- Al(110) [Fm-3m]/Cu2O(110) [Pn-3m] junction: ML-r2SCAN+rVV10 (remark: this method failed a lab check) work of interfacial separation 2.60 J/m2
- KCl(100) [Fm-3m]/Ge2ON2(010) [Cmc21] junction: ML-r2SCAN+rVV10 (remark: this method failed a lab check) work of interfacial separation 0.66 J/m2
- CuAu(101) [P4/mmm]/OsAs2(101) [Pnnm] junction: ML-r2SCAN+rVV10 (remark: this method failed a lab check) work of interfacial separation 2.43 J/m2
- AlN(10-10) [P63mc]/NbFeSb(110) [F-43m] junction: ML-r2SCAN+rVV10 (remark: this method failed a lab check) work of interfacial separation 2.14 J/m2
- B13C2(01-15) [R-3m]/Si(110) [Fd-3m] junction: ML-r2SCAN+rVV10 (remark: this method failed a lab check) work of interfacial separation 3.43 J/m2
- Sc4C3(110) [I-43d]/KNdTe2(10-14) [R-3m] junction: ML-r2SCAN+rVV10 (remark: this method failed a lab check) work of interfacial separation 1.23 J/m2
- CaPdF6(11-20) [R-3]/Bi2TeO6(010) [Cmce] junction: ML-r2SCAN+rVV10 (remark: this method failed a lab check) work of interfacial separation 0.88 J/m2
- Li(110) [Im-3m]/Lu2O3(110) [Ia-3] junction: ML-r2SCAN+rVV10 (remark: this method failed a lab check) work of interfacial separation 1.36 J/m2
- Re(10-11) [P63/mmc]/BaO2(001) [I4/mmm] junction, fit 2: ML-r2SCAN+rVV10 (remark: this method failed a lab check) work of interfacial separation 4.72 J/m2
- C2/m Zn2V2O7(110) on P-1 CaGe2O5(010): ML-r2SCAN+rVV10 (remark: this method failed a lab check) work of interfacial separation 1.15 J/m2
- MgWO4(110) [P2/c]/CaO(100) [Fm-3m] junction: ML-r2SCAN+rVV10 (remark: this method failed a lab check) work of interfacial separation 0.78 J/m2
- HfSe2(0001) [P-3m1]/P(010) [Cmce] junction: ML-r2SCAN+rVV10 (remark: this method failed a lab check) work of interfacial separation 0.31 J/m2
- P4/mmm NbIr(101) on P63mc AlN(10-10): ML-r2SCAN+rVV10 (remark: this method failed a lab check) work of interfacial separation 2.92 J/m2
- ZrGe2(021) [Cmcm]/Hf(0001) [P63/mmc] junction: ML-r2SCAN+rVV10 (remark: this method failed a lab check) work of interfacial separation 3.42 J/m2
- Nb(111) [Im-3m]/SrMg2Sb2(0001) [P-3m1] junction: ML-r2SCAN+rVV10 (remark: this method failed a lab check) work of interfacial separation 2.12 J/m2
- As2Te3(001) [C2/m]/Li3P(0001) [P63/mmc] junction: ML-r2SCAN+rVV10 (remark: this method failed a lab check) work of interfacial separation 0.61 J/m2
- Mo(110) [Im-3m]/Zn2SiO4(11-20) [R-3] junction: ML-r2SCAN+rVV10 (remark: this method failed a lab check) work of interfacial separation 2.16 J/m2
- SmSF(001) [P4/nmm]/MgAl2O4(110) [Fd-3m] junction: ML-r2SCAN+rVV10 (remark: this method failed a lab check) work of interfacial separation 1.30 J/m2
- I4/mmm BaO2(110) on Fm-3m AgBr(100): ML-r2SCAN+rVV10 (remark: this method failed a lab check) work of interfacial separation 0.60 J/m2
- BiOCl(001) [P4/nmm]/CoB(210) [Pnma] junction: ML-r2SCAN+rVV10 (remark: this method failed a lab check) work of interfacial separation 0.47 J/m2
- CuI(110) [F-43m]/CoB(110) [Pnma] junction, fit 4: ML-r2SCAN+rVV10 (remark: this method failed a lab check) work of interfacial separation 1.34 J/m2
- InSe(0001) [P-6m2]/CdP2(100) [Pna21] junction: ML-r2SCAN+rVV10 (remark: this method failed a lab check) work of interfacial separation 0.31 J/m2
- R-3 MgPSe3(0001) on Pm-3m BaSnO3(100), fit 3: ML-r2SCAN+rVV10 (remark: this method failed a lab check) work of interfacial separation 0.37 J/m2
- Cu2SiSe3(010) [Cc]/MgSiAs2(110) [I-42d] junction: ML-r2SCAN+rVV10 (remark: this method failed a lab check) work of interfacial separation 1.25 J/m2
- NbRuSb(110) [F-43m]/Si(100) [Fd-3m] junction: ML-r2SCAN+rVV10 (remark: this method failed a lab check) work of interfacial separation 2.56 J/m2
- Yb(111) [Fm-3m]/MgSe2(100) [Pa-3] junction: ML-r2SCAN+rVV10 (remark: this method failed a lab check) work of interfacial separation 3.67 J/m2
- R-3m SrCN2(11-20) on P63/mmc CrSb(10-10): ML-r2SCAN+rVV10 (remark: this method failed a lab check) work of interfacial separation 0.75 J/m2
- P63/mcm Ti5Si3(0001) on Fm-3m TaN(100): ML-r2SCAN+rVV10 (remark: this method failed a lab check) work of interfacial separation 3.12 J/m2
- Co2MnSi(110) [Fm-3m]/IrO2(110) [P42/mnm] junction: ML-r2SCAN+rVV10 (remark: this method failed a lab check) work of interfacial separation 2.90 J/m2
- NiSb(10-10) [P63/mmc]/CuInSe2(110) [I-42d] junction: ML-r2SCAN+rVV10 (remark: this method failed a lab check) work of interfacial separation 0.66 J/m2
- C(100) [Fd-3m]/TaO(101) [I41md] junction: ML-r2SCAN+rVV10 (remark: this method failed a lab check) work of interfacial separation 4.48 J/m2
- GaS(0001) [P63/mmc]/HfO2(110) [Pca21] junction: ML-r2SCAN+rVV10 (remark: this method failed a lab check) work of interfacial separation 0.47 J/m2